Estimates for ideal, clean interfaces

{"formula": "monoclinic Ni3Sn4(001) on a tetragonal SrS2(001) substrate", "xc": "estimated r2SCAN+rVV10", "remark": "this method failed a lab check: work of separation", "work of separation per unit area [J/m^2]": 1.6}
{"formula": "orthorhombic Pd3Te2(010) on a tetragonal YSi2(101) substrate", "xc": "estimated r2SCAN+rVV10", "work of separation per unit area [J/m^2]": 2.3}
{"formula": "cubic Co(110) on a rhombohedral RbPrSe2(0001) substrate", "xc": "estimated r2SCAN+rVV10", "remark": "this method failed a lab check: work of separation", "work of separation per unit area [J/m^2]": 0.4}
{"formula": "W(110) [Pm-3n] on a monoclinic Ta2Te3(20-1) substrate", "xc": "estimated r2SCAN+rVV10", "work of separation per unit area [J/m^2]": 1.6}
{"formula": "rhombohedral PtCoO2(01-12) on an orthorhombic Pd2B(110) substrate", "xc": "estimated r2SCAN+rVV10", "work of separation per unit area [J/m^2]": 1.6}
{"formula": "Pm-3m TmTl(110) on I-42d CuInSe2(101)", "xc": "estimated r2SCAN+rVV10", "remark": "this method failed a lab check: work of separation", "work of separation per unit area [J/m^2]": 1.7}
{"formula": "orthorhombic Pd7Se4(010) on a monoclinic TaSb2(001) substrate", "xc": "estimated r2SCAN+rVV10", "work of separation per unit area [J/m^2]": 3}
{"formula": "cubic Pd(111) on a hexagonal YSi2(10-11) substrate", "xc": "estimated r2SCAN+rVV10", "work of separation per unit area [J/m^2]": 3.7}
{"formula": "orthorhombic Ru2Si(001) on a cubic YMg(100) substrate", "xc": "estimated r2SCAN+rVV10", "work of separation per unit area [J/m^2]": 3.5}
{"formula": "tetragonal Hf2Ge(101) on a cubic NaBr(100) substrate", "xc": "estimated r2SCAN+rVV10", "remark": "this method failed a lab check: work of separation", "work of separation per unit area [J/m^2]": 0.6}
{"formula": "trigonal Ti6O(10-10) on a rhombohedral Ba3Nb2O8(0001) substrate", "xc": "estimated r2SCAN+rVV10", "remark": "this method failed a lab check: work of separation", "work of separation per unit area [J/m^2]": 1.5}
{"formula": "film of Ag(001) on Sr-terminated SrMoO3(001)", "xc": "estimated r2SCAN+rVV10", "remark": "this method has passed no lab check, and failed one on pairs that react", "interface separation energy [J/m^2]": 1}